# Neural-network predictions (not first-principles results)

Task: estimate the ML-r2SCAN+rVV10 result for Ca2Pt4Bi3Sb (P-4m2).
Answer: lowest free-carrier plasma energy 2.69 eV

Q: What does ML-DFT-r2SCAN give for BaV4C4 (P-42m)?
A: The lowest free-carrier plasma energy is 1.59 eV.